Machine-learning estimates:

Calculations on Cu(111) on a RbGeI3(100) substrate with ML-r2SCAN+rVV10 with HSE06 band edges (remark: this method failed a lab check) yield an electron barrier of 0.55 eV.
Calculations on HfK3Nd3S8 (space group R-3m, no. 166) with ML-r2SCAN meta-GGA yield an electron effective mass of 0.64 electron masses.
Calculations on GaIrSn(1 1 0) (space group F-43m, no. 216) with ML-r2SCAN meta-GGA yield an adsorption energy of F by r2SCAN of -0.71 eV.
Calculations on the VP/CdSe(0001) interface with ML-r2SCAN meta-GGA yield an interface energy of 1.04 J/m².
Calculations on the KTaO3/Ca0.5Pb0.5SnO3 interface, coherently strained to (001)-oriented SrZr0.5Ti0.5O3 with an ML model of a dielectric-dependent hybrid with spin–orbit coupling (remark: this method failed a lab check) yield an electron barrier from the first layer into the second of 0.31 eV.
Calculations on Ba2O8Si3(1 0 0) (space group P21/c, no. 14) (from the bulk band edges) with ML-r2SCAN meta-GGA yield an ionization energy of 6.49 eV.
With ML-r2SCAN meta-GGA, we obtain for La2O19Pb4Sr12 (space group Cm, no. 8) (at 300 K) an isotopically pure lattice thermal conductivity of 1.93 W/(m K).
Calculations on CuHfGeO5 (space group C2/c) with ML-HSE06 hybrid DFT yield an electronic permittivity of 3.72.
With ML-r2SCAN with HSE06 band edges, we obtain for a chlorine dopant on an oxygen site in AgAuO2 (space group P21/c, no. 14) (remark: further charges may be stable) a transition level above valence band (0/-1) of 1.49 eV.
Calculations on Cl12F12MnMo3Na6Zn (space group P-1, no. 2) with ML-r2SCAN+U+rVV10 yield an electron effective mass of 15.2 electron masses.
With ML-r2SCAN meta-GGA, we obtain for NaRb3Te6Th2 (space group P3m1, no. 156) an electronic permittivity by r2SCAN of 5.53.
Calculations on amorphous TaSiON (19.1 at.% Ta, 12.2 at.% Si, 61.8 at.% O and 6.9 at.% N) with an ML model of a learned potential yield a density of 5.21 g/cm³.